| Formula | Space group | Functional | Incompressibility [GPa] |
|---|---|---|---|
| K2ZnSi | Cmcm, #63 | ML-r2SCAN | 19.1 |
| CeMgAsN | R-3m | ML-r2SCAN+rVV10 | 92 |
| TiMoB2 | Pbcm | ML-r2SCAN | 275 |
| BaLaPdSe3 | P4/mmm, #123 | ML-r2SCAN+rVV10 | 55 |
| Se14H9CuNO5 | P2_1, #4 | ML-r2SCAN+rVV10 | 16.5 |
| Ba7RuAu3O14 | P21 | ML-r2SCAN | 79 |
| Ge3N4 | P-3m1, #164 | ML-r2SCAN | 90 |
| SrB4O7 | Pmn2_1, #31 | ML-r2SCAN | 160 |
| LiTi2V3O12 | Cmcm | ML-r2SCAN | 76 |
| Sr2BiCu2FeO7 | Ima2, #46 | ML-r2SCAN+U | 108 |
| NiSb3O6 | P4_2, #77 | ML-r2SCAN+U | 50.5 |
| CaLa2Mg6 | P6/mmm, #191 | ML-r2SCAN | 33.1 |
| CaAg2O4 | I4_1/a, #88 | ML-r2SCAN | 113 |
| Mg4MnV4Zn | P-6, #174 | ML-r2SCAN | 62 |
| Ta8SnP | P4mm, #99 | ML-r2SCAN+rVV10 | 178 |
| LaCo2AlO5 | P3, #143 | ML-r2SCAN+U | 134 |